Provenance: each value below was estimated by a machine-learned model emulating the named method, and none was calculated or measured. Some random noise has been added.

Estimated r2SCAN segregation energy (minimum dopant energy over interface sites minus its energy within the semiconductor) for the Na interstitial located at the SiGe(100)/Sr5Si3 boundary (remark: an idealized interface): -0.9 eV.
For an extra B atom between lattice sites at the buried interface of PdIn (CsCl type)-covered Ge(100) (remark: an idealized interface), we find the estimated r2SCAN interfacial dopant segregation energy to be -2.35 eV.
Modelling WB on Si(100) with an extra Ti atom between lattice sites at the interface (remark: an idealized interface) with estimated r2SCAN, one finds that the bulk-to-interface transfer energy (dopant energy at the best interface site minus that in the semiconductor) is about -2.8 eV.
Estimated r2SCAN predicts the segregation energy per atom (most stable interface position minus a position inside the semiconductor) for the In-on-Si substitution in the interfacial region of Nb3Sn/Si(110) (remark: an idealized interface) to be -1.3 eV.
Our estimated r2SCAN estimate of the segregation energy (energy change on moving the dopant from inside the semiconductor to its most stable interface site) for the O interstitial at the plane of contact between Hf2Si (CuAl2 type) and Ge(100) (remark: an idealized interface) is -2.4 eV.
Applied to the LaGe/Si(111) interface with one Ru atom in an interstitial position (remark: an idealized interface), estimated r2SCAN gives the interfacial segregation energy (energy at the preferred interface site, taking the semiconductor interior as zero) as -2.0 eV.
Method: estimated r2SCAN; property: bulk-to-interface segregation energy; structure: the P-on-Si substitution placed at the Pd5In3-on-Si(111) interface (remark: an idealized interface); value: -0.9 eV.
Property: solute segregation energy (energy with the dopant at its preferred interface site less that with it in the semiconductor); system: the Zn_i defect at the plane of contact between IrSi (MnP type) and Si(110) (remark: an idealized interface); estimated r2SCAN value: -1.59 eV.
The entry for a single Cu interstitial at the interface of SiGe(100) with an overlayer of LaSi2 (remark: an idealized interface) records the estimated r2SCAN segregation energy (dopant energy at the best interface site minus that inside the semiconductor) as -2.1 eV.
What does estimated r2SCAN give for the segregation energy of one Ta atom in an interstitial position at the junction of NiSi and SiGe(110) (remark: an idealized interface)? -2.9 eV.
The value we adopt for the estimated r2SCAN interfacial segregation energy of a single Zn atom replacing Si at the boundary between SiGe(100) and a film of Y3Si5 (AlB2 type with ordered vacancies) (remark: an idealized interface) is -2.0 eV.
Based on estimated r2SCAN, the dopant segregation energy (positive if the dopant prefers the semiconductor interior to every interface site) for substitutional P at the boundary between Si(111) and a film of CaGe2 (CaSi2 type) (remark: an idealized interface) is estimated at about -1.1 eV.
The table lists the estimated r2SCAN interface segregation energy (lowest-energy interface site minus semiconductor bulk site) for the Sc_i defect at the buried interface of Nb3Au2 (relaxed from COD 1510447)-covered Ge(100) (remark: an idealized interface) as -2.8 eV.
